Values estimated by a neural network for real and hypothetical materials.

[ML-r²SCAN+rVV10] RaSrTe4 (#125): in-plane electron effective mass m*_ab = 0.3 m_e